Source of all values: a machine-learned model estimating the named method's output, not calculations or measurements. Some random noise has been added.

Within the surrogate DFT (r2SCAN) approximation, the relaxed separation energy per unit area for an interface holding fluorine at 0.44 monolayer coverage between W (110) and B-terminated W2B (001) (CuAl2 type) (remark: not checked against measurements) takes the value 0.7 J/m^2.
Turning to LaB6 (111) (calcium hexaboride type) covered first with 2.7 boron atoms per square nanometre and then with Pb (001) (remark: not checked against measurements), the surrogate DFT (r2SCAN) relaxed work of separation (cost per unit area of detaching the film, with the impurity on the more favourable face) amounts to about 0.9 J/m^2.
For a film of Re (0001) on AlN (11-20) (wurtzite type) with 1/2 ML of magnesium at the interface (remark: not checked against measurements), we find the surrogate DFT (r2SCAN) separation energy per unit area (after relaxation, impurity kept on the side that minimizes the energy) to be 1.8 J/m^2.
Here the relaxed separation work for Re (0001) in contact with Mo2C (111) (ζ-Fe2N type) across an interface containing 7.1e14 atoms/cm² of boron (remark: this method has passed no lab check, and failed one on pairs that react) is given by surrogate r2SCAN+rVV10 as 4.7 J/m^2.
The film-substrate work of separation (including relaxation, with the impurity remaining on the surface where it is more stable) for the Ta (110)-on-BaO-terminated BaTiO3 (001) (cubic perovskite type) interface carrying fluorine at 0.50 monolayer coverage (remark: this method failed a lab check: a work of adhesion's change between two substrates), according to surrogate r2SCAN+rVV10, is about 0.9 J/m^2.
Our surrogate DFT (r2SCAN) estimate of the work of separation (relaxed separated slabs minus the joined interface, per unit area, with the impurity on its preferred side) for Be (0001) in contact with Ti-terminated TiB2 (0001) (aluminium diboride type) across an interface containing sulfur at a coverage of 0.07 ML (remark: not checked against measurements) is about 2.7 J/m^2.
